| compound | symmetry | method | result |
|---|---|---|---|
| rhombohedral Ho2W3O12 | R-3c, #167 | ML-r2SCAN0 | electronic permittivity 2.53 |
| KAuS | Cmcm | ML-r²SCAN | electronic permittivity by r2SCAN 4.41 |
| cubic Se2Pt2AlSb | P23, #195 | ML-HSE06 | electronic permittivity 18.3 |
| monoclinic Ag2In2SiS6 | Cc, #9 | ML-r2SCAN and r2SCAN+rVV10 | electronic permittivity 5.92 |
| orthorhombic Ba4AlGaF12 | Cmce, #64 | ML-HSE06 | electronic permittivity 2.39 |
| NaH2PO4·2H2O | P212121 | ML-PBE0 | electronic permittivity 2.10 |
| Zr(HPO4)2 | I41cd | ML-r2SCANh | electronic permittivity 2.63 |
| B2CdO4 | Pnma | ML-r²SCAN | electronic permittivity 3.25 |
| Mn2P2O7 | C2/m | ML-r2SCAN+U and HSE06 | electronic permittivity 2.89 |
| monoclinic Ba2CdO2I2 | C2/m, #12 | ML-HSEsol | electronic permittivity 3.98 |
| Zn2SnGeP4 | I-4 | ML-r²SCAN | electronic permittivity 10.5 |
| KNaS | Pnma | ML-r²SCAN | electronic permittivity by r2SCAN 3.33 |
| trigonal AgAlSn2F12 | P-31c, #163 | ML-r²SCAN | electronic permittivity by r2SCAN 2.17 |
| tetragonal FeHf3N5 | P4/ncc, #130 | ML-r2SCANh | electronic permittivity 8.9 |
| HgIn2Se4 | I-4 | ML-HSE06 | electronic permittivity 7.19 |
| monoclinic AgCO2F2 | P21/c, #14 | ML-r²SCAN | electronic permittivity 4.45 |
| orthorhombic BaV2O5 | Cmcm, #63 | ML-HSE06 | electronic permittivity 3.65 |
| rhombohedral gallium(III) sulfide | R3c, #161 | ML-r²SCAN | electronic permittivity 5.48 |
| rhombohedral As2SSe2 | R3m, #160 | ML-r2SCAN and r2SCAN+rVV10 | electronic permittivity 25.1 |
| tetragonal Pr2NiO4 | I4/mmm, #139 | ML-r2SCAN+U and HSE06 | electronic permittivity 4.65 |
| triclinic Mg4W4O17(O2) | P1, #1 | ML-HSE06 | electronic permittivity 2.85 |
| Cs4SrGe3Se9 | R3 | ML-r2SCAN and r2SCAN+rVV10 | electronic permittivity 4.47 |
| cubic AlTl6P3S6O6 | P-43n, #218 | ML-r²SCAN | electronic permittivity 4.91 |
| monoclinic Tl2CaThSe4 | P2/m, #10 | ML-r2SCAN and r2SCAN+rVV10 | electronic permittivity 7.07 |